Machine-learning estimates, not calculations

With ML-r²SCAN+rVV10, we obtain for PtGe2 (110) on top of NaCl (100) (remark: this method failed a lab check: work of separation) a work per unit area to separate the interface into two free surfaces of 0.2 J m⁻².

With ML-r²SCAN+rVV10, we obtain for Ru(0001) on N-ended Ti3AlN(111) (antiperovskite structure) (remark: this method has passed no lab check, and failed one on pairs that react) a reversible work per unit area to separate the interface into two free surfaces of 4.5 J m⁻².

Calculations on NbPd3 (001) on top of InTe (100) with ML-r²SCAN+rVV10 yield a work per unit area to separate the interface into two free surfaces of 2.1 J m⁻².

With ML-r²SCAN+rVV10, we obtain for NdZn (110) on top of SnSb2Te4 (0001) (remark: this method failed a lab check: work of separation) a work per unit area to separate the interface into two free surfaces of 1.6 J m⁻².

With ML-r²SCAN+rVV10, we obtain for Ta2Te3 (20-1) on top of hexagonal Co (10-11) a work per unit area to separate the interface into two free surfaces of 1.1 J m⁻².

Calculations on PtSe2 (0001) on top of ZrSi (010) with ML-r²SCAN+rVV10 yield a work per unit area to separate the interface into two free surfaces of 0.7 J m⁻².

With ML-r²SCAN+rVV10, we obtain for cubic ZrO2 (110) on top of Ba3As14 (010) a work per unit area to separate the interface into two free surfaces of 0.5 J m⁻².

Calculations on R32 Ni3Se2(10-11) on Pm-3m LuPd(100) with ML-r²SCAN+rVV10 yield a work per unit area to separate the interface into two free surfaces of 2.9 J m⁻².

With ML-r²SCAN+rVV10, we obtain for Fm-3m Au(100) on P-3m1 Mg3Sb2(10-11) (remark: this method failed a lab check: work of separation) a work per unit area to separate the interface into two free surfaces of 1.4 J m⁻².

Calculations on TiGe2 (010) on top of Zr2InN (0001) with ML-r²SCAN+rVV10 yield a work per unit area to separate the interface into two free surfaces of 3.5 J m⁻².

Calculations on Ta3AlC2 (0001) on top of ZrB12 (100) with ML-r²SCAN+rVV10 yield a work per unit area to separate the interface into two free surfaces of 4.9 J m⁻².

With ML-r²SCAN+rVV10, we obtain for ScSe (100) on top of SrO2 (001) (remark: this method failed a lab check: work of separation) a work per unit area to separate the interface into two free surfaces of 2.1 J m⁻².

With ML-r²SCAN+rVV10, we obtain for Pd (001) deposited on ilmenite-type MgTiO3 (0001) (remark: this method failed a lab check: a work of adhesion's change between two substrates) a reversible work per unit area to separate the interface into two free surfaces of 1 J m⁻².

Calculations on LaCuOS (001) on top of CaTe (100) with ML-r²SCAN+rVV10 yield a work per unit area to separate the interface into two free surfaces of 0.9 J m⁻².

With ML-r²SCAN+rVV10, we obtain for hexagonal NbN (10-10) on top of SrHBr (001) (remark: this method failed a lab check: work of separation) a work per unit area to separate the interface into two free surfaces of 0.4 J m⁻².

With ML-r²SCAN+rVV10, we obtain for R-3m NaHoS2(10-11) on Pnma Ca2Si(001) a work per unit area to separate the interface into two free surfaces of 1.1 J m⁻².

With ML-r²SCAN+rVV10, we obtain for Im-3m Ra(110) on I-42d CuInTe2(110) (remark: this method failed a lab check: work of separation) a work per unit area to separate the interface into two free surfaces of 1.2 J m⁻².

With ML-r²SCAN+rVV10, we obtain for Pt2B (10-10) on top of V2GaC (0001) a work per unit area to separate the interface into two free surfaces of 5.2 J m⁻².

With ML-r²SCAN+rVV10, we obtain for P42/mnm Ti2N(210) on I-42d AgGaTe2(103) (remark: this method failed a lab check: work of separation) a work per unit area to separate the interface into two free surfaces of 2.5 J m⁻².

Calculations on CoSi (100) on top of MgPd (100) with ML-r²SCAN+rVV10 yield a work per unit area to separate the interface into two free surfaces of 3.5 J m⁻².

With ML-r²SCAN+rVV10, we obtain for Ta2GaC (0001) on top of Y5Si3 (0001) a work per unit area to separate the interface into two free surfaces of 3.6 J m⁻².

With ML-r²SCAN+rVV10, we obtain for P63/mmc Ti3Al(10-10) on P63/mmc V2AlC(0001) a work per unit area to separate the interface into two free surfaces of 4.6 J m⁻².

With ML-r²SCAN+rVV10, we obtain for K (100) on top of Rh2P (110) a work per unit area to separate the interface into two free surfaces of 1.3 J m⁻².

With ML-r²SCAN+rVV10, we obtain for cubic TaN (100) on top of SrMg (111) a work per unit area to separate the interface into two free surfaces of 1.8 J m⁻².